Estimates for ideal, clean interfaces

Crystal  Functional  Remark  Result
orthorhombic Ti3B4(001) on top of trigonal La2O3(0001)  estimated r²SCAN+rVV10  this method failed a lab check: work of separation  work of separation (WoS) 1.87 J m⁻²
fcc Au(110) on top of cubic PrB6(111)  estimated r²SCAN+rVV10  -  work of separation (WoS) 1.78 J m⁻²
hexagonal HfB2(0001) on top of cubic Cs2GeF6(111)  estimated r²SCAN+rVV10  this method failed a lab check: work of separation  work of separation (WoS) 2.03 J m⁻²
L12 ScRh3(100) on top of cubic InSb(110)  estimated r²SCAN+rVV10  this method failed a lab check: work of separation  work of separation (WoS) 2.73 J m⁻²
hexagonal WC(10-10) on top of rock-salt PaAs(100)  estimated r²SCAN+rVV10  -  work of separation (WoS) 2.95 J m⁻²
SnO2(110) (rutile type)–CuPd(110) interface  estimated r²SCAN+rVV10  this method failed a lab check: a work of adhesion's change between two substrates  interfacial cleavage energy 1.64 J m⁻²
fcc Rh(110) on top of orthorhombic SrZrO3(010)  estimated r²SCAN+rVV10  this method failed a lab check: work of separation  work of separation (WoS) 1.75 J m⁻²
HfGeO4(001) (scheelite type)–Ni(111) interface  estimated r²SCAN+rVV10  this method failed a lab check: a work of adhesion's change between two substrates  interfacial cleavage energy 1.31 J m⁻²
I41/amd YSi2(001) on R-3m RbHoSe2(11-20)  estimated r²SCAN+rVV10  this method failed a lab check: work of separation  work of separation (WoS) 0.73 J m⁻²
Li(110) on Y2SiO5(001) (X2 oxyorthosilicate structure)  estimated r²SCAN+rVV10  this method failed a lab check: a work of adhesion's change between two substrates  interfacial cleavage energy 1.33 J m⁻²
WB(110) (α-MoB type)–Pb(111) interface  estimated r²SCAN+rVV10  this method has passed no lab check, and failed one on pairs that react  interfacial cleavage energy 1.53 J m⁻²
orthorhombic CrB(111) on top of rhombohedral Ni3S2(10-11)  estimated r²SCAN+rVV10  -  work of separation (WoS) 2.26 J m⁻²
MoSi2-type TaNi2(001) on top of orthorhombic V3B4(001)  estimated r²SCAN+rVV10  -  work of separation (WoS) 4.99 J m⁻²
Pm-3m ThRh3(110) on R-3 CaSnO3(10-14)  estimated r²SCAN+rVV10  this method failed a lab check: work of separation  work of separation (WoS) 2.39 J m⁻²
P63/mmc Ti(10-11) on Pnma TcP3(100)  estimated r²SCAN+rVV10  this method failed a lab check: work of separation  work of separation (WoS) 4.78 J m⁻²
B2 HoMg(100) on top of cubic PbTiO3(110)  estimated r²SCAN+rVV10  this method failed a lab check: work of separation  work of separation (WoS) 3.51 J m⁻²
I4/mmm TaNi2(001) on Fddd TiSi2(010)  estimated r²SCAN+rVV10  -  work of separation (WoS) 4.2 J m⁻²
tetragonal PdHg(101) on top of hexagonal AlB2(0001)  estimated r²SCAN+rVV10  -  work of separation (WoS) 2.78 J m⁻²
half-Heusler LiAlSi(100) on top of tetragonal Ba3TiS5(001)  estimated r²SCAN+rVV10  -  work of separation (WoS) 1.26 J m⁻²
Pm-3m TbZn(100) on Pm-3m SrMg(100)  estimated r²SCAN+rVV10  -  work of separation (WoS) 1.74 J m⁻²
tetragonal InBi(001) on top of tetragonal Ta4N5(100)  estimated r²SCAN+rVV10  -  work of separation (WoS) 1.31 J m⁻²
P-3m1 PtSe2(0001) on Fm-3m Cs2PbCl6(111)  estimated r²SCAN+rVV10  this method failed a lab check: work of separation  work of separation (WoS) 0.3 J m⁻²
trigonal HfS2(0001) on top of stannite Cu2CdGeTe4(001)  estimated r²SCAN+rVV10  -  work of separation (WoS) 0.33 J m⁻²
F-43m LiAlSi(100) on C2/m Ga2O3(100)  estimated r²SCAN+rVV10  -  work of separation (WoS) 1.08 J m⁻²